Machine-learning estimates, not calculations

periclase (MgO), Ga at a site normally held by Mg adjacent to an extra C atom between lattice sites by ML-predicted HSE06 (remark: shallow levels aren't counted) -> transition level for +5/+3 relative to the VBM 1.01 eV
cuprite Cu2O, native Cu interstitial neighboring vanadium in an interstitial position by surrogate DFT-HSE06 (remark: shallow levels aren't counted) -> transition level above valence band (+3/+2) 0.17 eV
4H-SiC, complex of substitutional Ca on the C sublattice and substitutional Ti on the Si sublattice by estimated HSE06 -> energy lowering upon pairing, Ca_C(-1) + Ti_Si(0) → Ca_C–Ti_Si(-1) 1.09 eV
tetragonal GeO2, As on the Ge site paired with Y in place of one Ge atom by ML-HSE06 -> pair binding energy for a Fermi level at mid-gap 0.64 eV
cubic Y2O3 (Ia-3), nearest-neighbor pair of interstitial Mn and Ca on the Y site by ML-HSE06 -> binding energy of the pair in charge state -2 -0.1 eV
GaAs (F-43m), interstitial chromium diffusion, zinc-blende, charge 0 by ML-r2SCAN -> migration barrier 0.5 eV
rhombohedral LaAlO3, Al vacancy and the Al monovacancy side by side by ML-HSE06 -> binding energy (positive if they attract) (between neutral defects) 1.1 eV
cubic CeO2, Cd on Ce's site next to Zr on Ce's site by ML-estimated HSE06 -> binding energy (positive if they attract) (Cd_Ce(0) + Zr_Ce(0) → Cd_Ce–Zr_Ce(0)) 0.57 eV
alpha-quartz SiO2, P on the Si site next to interstitial Cu by ML-estimated HSE06 -> binding energy of the complex formed via P_Si(+1) + Cu_i(-1) → P_Si–Cu_i(0) 2.72 eV
hexagonal La2O3, Ga_La-V_O pair by ML-HSE06 -> pair binding energy at total charge +2 0.61 eV
Al2O3 (R-3c), Cu migration by the interstitial mechanism, corundum, charge 0 by ML-predicted r2SCAN -> hopping barrier for long-range diffusion 1.45 eV
rhombohedral LiTaO3, substitutional Te on the O sublattice diffusing with a O vacancy carrying total charge 0 by ML-estimated HSE06 -> activation energy for migration 3.79 eV